ML estimates for materials that may not exist

[ML-r²SCAN] Pd2RhSrB (P4/mmm): estimated E_gap = 0.00 eV
[ML-r2SCAN+rVV10] HgSc2SiO6 (C2/c): estimated E_gap = 2.82 eV